Estimates from a network trained on simulations (not simulated directly):

## amorphous Si65Ni35
ML-r2SCAN results
remark: a learned potential made the glass; the modulus is about 15% above a fully relaxed glass's
Young's modulus (Y): 125 GPa